| Crystal | Symmetry | Theory | Remark | Minimum lattice thermal conductivity [W/(m K)] |
|---|---|---|---|---|
| Sc3IrGa3Pt2 | P-62m | ML-DFT-r2SCAN | probably metallic, and in good metals electrons carry most of the heat | 0.741 |